Surrogate-model predictions

Ag(001)/Sn-terminated SrSnO<sub>3</sub>(010) / ML-estimated r2SCAN+rVV10 (remark: this method failed a lab check: a work of adhesion's change between two substrates) / work of separation (WoS) 1.2 J/m^2
RuO<sub>2</sub>(100) on top of SrCN<sub>2</sub>(01-12) / ML-estimated r2SCAN+rVV10 (remark: this method failed a lab check: work of separation) / work of interfacial separation 0.9 J/m^2
LaCu<sub>2</sub>(10-10) on top of TiAl(101) / ML-estimated r2SCAN+rVV10 / work of interfacial separation 2.9 J/m^2
K(110) on top of PdGe(101) / ML-estimated r2SCAN+rVV10 / work of interfacial separation 1.2 J/m^2
YbHg(100) on top of HfSi<sub>2</sub>(010) / ML-estimated r2SCAN+rVV10 / work of interfacial separation 3 J/m^2
Sr<sub>4</sub>As<sub>2</sub>O(001) on top of AlF<sub>3</sub>(01-12) / ML-estimated r2SCAN+rVV10 / work of interfacial separation 0.6 J/m^2
ThS<sub>2</sub>(001) on top of K<sub>2</sub>UO<sub>4</sub>(001) / ML-estimated r2SCAN+rVV10 / work of interfacial separation 0.7 J/m^2
AuSn<sub>4</sub>(001) on top of HoHg(111) / ML-estimated r2SCAN+rVV10 / work of interfacial separation 2.3 J/m^2
MoB<sub>2</sub>(01-12) on top of HfH<sub>2</sub>(112) / ML-estimated r2SCAN+rVV10 / work of interfacial separation 3.1 J/m^2
Al(111) on top of InAs(110) / ML-estimated r2SCAN+rVV10 (remark: this method failed a lab check: work of separation) / work of interfacial separation 0.9 J/m^2
CdGeAs<sub>2</sub>(110) on top of Ag<sub>2</sub>SO<sub>4</sub>(011) / ML-estimated r2SCAN+rVV10 / work of interfacial separation 0.9 J/m^2
Cmc21 WP2(010) on Fm-3m Rh(100) / ML-estimated r2SCAN+rVV10 / work of interfacial separation 4.2 J/m^2
Fm-3m TiN(100) on C2/m In2Ge2O7(110) / ML-estimated r2SCAN+rVV10 (remark: this method failed a lab check: work of separation) / work of interfacial separation 1.8 J/m^2
YGa<sub>2</sub>(10-11) on top of La<sub>2</sub>O<sub>2</sub>Te(101) / ML-estimated r2SCAN+rVV10 (remark: this method failed a lab check: work of separation) / work of interfacial separation 0.9 J/m^2
cubic La(100) on top of bcc W(111) / ML-estimated r2SCAN+rVV10 / work of interfacial separation 3.5 J/m^2
TiSe(10-10) on top of MgGeAs<sub>2</sub>(110) / ML-estimated r2SCAN+rVV10 (remark: this method failed a lab check: work of separation) / work of interfacial separation 0.9 J/m^2
P6/mmm YB2(10-10) on P4mm BaTiO3(210) / ML-estimated r2SCAN+rVV10 (remark: this method failed a lab check: work of separation) / work of interfacial separation 3.1 J/m^2
Co<sub>2</sub>FeAl(110) on top of AlB2-type YSi<sub>2</sub>(10-11) / ML-estimated r2SCAN+rVV10 / work of interfacial separation 2.9 J/m^2
YScO<sub>3</sub>(100) on top of Ga<sub>2</sub>Te<sub>5</sub>(101) / ML-estimated r2SCAN+rVV10 / work of interfacial separation 0.9 J/m^2
Fm-3m Ca(110) on Pm-3m Ca3SnO(110) / ML-estimated r2SCAN+rVV10 (remark: this method failed a lab check: work of separation) / work of interfacial separation 1.1 J/m^2
P-6m2 MoC(10-10) on P63/mmc BaAgP(10-10) / ML-estimated r2SCAN+rVV10 (remark: this method failed a lab check: work of separation) / work of interfacial separation 1.2 J/m^2
MgPd(100) on top of Tl(10-11) / ML-estimated r2SCAN+rVV10 / work of interfacial separation 2.2 J/m^2
P4/nmm Ba2OTe(001) on Fm-3m Rb2PtCl6(100) / ML-estimated r2SCAN+rVV10 / work of interfacial separation 0.3 J/m^2
Nb<sub>5</sub>N<sub>6</sub>(10-10) on top of CaWO<sub>4</sub>(001) / ML-estimated r2SCAN+rVV10 (remark: this method failed a lab check: work of separation) / work of interfacial separation 2 J/m^2